Predictions of a model fitted to DFT:

Zr₂CaSrO₆ (space group Pmc2₁) was studied in ML-r2SCAN meta-GGA, where its shear modulus equals 88 GPa.
Within ML-r2SCAN meta-GGA, LaBr₃O₉ (space group C222₁) is found to have a static dielectric constant of 8.6.
amorphous Te₄₃Ge₃₅As₁₆Si₆ was studied in an ML model of a learned potential, where its density equals 5.07 g/cm³.
amorphous Ga90O10 oxide was studied in ML-r2SCAN+rVV10 (remark: a learned potential made the glass), where its Young's modulus equals 117 GPa.